ScPd/AlGaAs2 (110) Schottky junction by ML-r2SCAN with HSE06 band edges (remark: this method failed a lab check) → electron barrier height 0.71 eV
Os/F-terminated diamond (100) Schottky junction by ML-r2SCAN with HSE06 band edges (remark: this method failed a lab check) → electron barrier height 2.01 eV
PtSn/F-terminated diamond (111) Schottky junction by ML-r2SCAN with HSE06 band edges (remark: this method failed a lab check) → electron barrier height 0.89 eV
Re2P/4H-SiC (000-1) Schottky junction by ML-r2SCAN with HSE06 band edges (remark: this method failed a lab check) → electron barrier height 1.53 eV
ZrZn2 on 3C-SiC(001) by ML-r2SCAN with HSE06 band edges (remark: this method failed a lab check) → electron barrier height 0.39 eV
Mg5Ga2/diamond (111) Schottky junction by ML-r2SCAN with HSE06 band edges (remark: this method failed a lab check) → electron barrier height 4.22 eV
NbIr/Si (111) Schottky junction, with C segregated at the interface by ML-r2SCAN with HSE06 band edges (remark: this method failed a lab check) → electron barrier height 0.57 eV
YRh2 on Si(111), with segregated O by ML-r2SCAN with HSE06 band edges (remark: this method failed a lab check) → electron barrier height 0.55 eV
Sc3In/AlN (0001) Schottky junction by ML-r2SCAN with HSE06 band edges (remark: this method failed a lab check) → electron barrier height 2.78 eV
YRh5/InAlAs2 (001) Schottky junction by ML-r2SCAN with HSE06 band edges (remark: this method failed a lab check) → electron barrier height 0.46 eV
VN/AlN (10-10) Schottky junction by ML-r2SCAN with HSE06 band edges (remark: this method failed a lab check) → electron barrier height 3.02 eV
V3Sb/AlGaN2 (0001) Schottky junction by ML-r2SCAN with HSE06 band edges (remark: this method failed a lab check) → electron barrier height 1.00 eV
Hf2Au/InP (100) Schottky junction by ML-r2SCAN with HSE06 band edges (remark: this method failed a lab check) → electron barrier height 0.26 eV
Hf5Sn3/AlP (001) Schottky junction by ML-r2SCAN with HSE06 band edges (remark: this method failed a lab check) → electron barrier height 0.54 eV
ZrIr3/Ga2AsP (110) Schottky junction by ML-r2SCAN with HSE06 band edges (remark: this method failed a lab check) → electron barrier height 0.93 eV
Ga/N-terminated diamond (100) Schottky junction by ML-r2SCAN with HSE06 band edges (remark: this method failed a lab check) → electron barrier height 3.31 eV
ScRh/InP (110) Schottky junction by ML-r2SCAN with HSE06 band edges (remark: this method failed a lab check) → electron barrier height 0.16 eV
Pd/AlGaN2 (000-1) Schottky junction by ML-r2SCAN with HSE06 band edges (remark: this method failed a lab check) → electron barrier height 2.43 eV
Nb3Ga/3C-SiC (110) Schottky junction by ML-r2SCAN with HSE06 band edges (remark: this method failed a lab check) → electron barrier height 0.41 eV
ErSi/3C-SiC (110) Schottky junction by ML-r2SCAN with HSE06 band edges (remark: this method failed a lab check; 4f levels left out) → electron barrier height 0.67 eV
HfGa2 on 4H-SiC(000-1) by ML-r2SCAN with HSE06 band edges (remark: this method failed a lab check) → electron barrier height 1.50 eV
Er5Si3/AlN (10-10) Schottky junction by ML-r2SCAN with HSE06 band edges (remark: this method failed a lab check; 4f levels left out) → electron barrier height 2.32 eV
YGa on InAlP2(110) by ML-r2SCAN with HSE06 band edges (remark: this method failed a lab check) → electron barrier height 0.84 eV
NbB2/GaN (10-10) Schottky junction by ML-r2SCAN with HSE06 band edges (remark: this method failed a lab check) → electron barrier height 0.75 eV
YPd3/c-BN (001) Schottky junction by ML-r2SCAN with HSE06 band edges (remark: this method failed a lab check) → electron barrier height 3.67 eV
Hf5Ga3/Cd2SeTe (001) Schottky junction by ML-r2SCAN with HSE06 band edges (remark: this method failed a lab check) → electron barrier height -0.07 eV
PtGe2 on ZnTe(001) by ML-r2SCAN with HSE06 band edges (remark: this method failed a lab check) → electron barrier height 1.27 eV
TaB on GaSb(001) by ML-r2SCAN with HSE06 band edges (remark: this method failed a lab check) → electron barrier height 0.46 eV
Ti2AlN/ZnSe (001) Schottky junction by ML-r2SCAN with HSE06 band edges (remark: this method failed a lab check) → electron barrier height 0.80 eV
TiSi2/O-terminated diamond (110) Schottky junction by ML-r2SCAN with HSE06 band edges (remark: this method failed a lab check) → electron barrier height 3.16 eV
IrSi/O-terminated diamond (111) Schottky junction by ML-r2SCAN with HSE06 band edges (remark: this method failed a lab check) → electron barrier height 3.23 eV
Ti2N/3C-SiC (100) Schottky junction by ML-r2SCAN with HSE06 band edges (remark: this method failed a lab check) → electron barrier height 0.37 eV